Output of a DFT surrogate for known or invented materials (not first-principles results):

Within ML-r2SCAN+rVV10, Heusler Co2FeSi (110) grown on cubic CsH (110) (remark: this method failed a lab check) is found to have a work per unit area to separate the interface into two free surfaces of 1.01 J/m^2.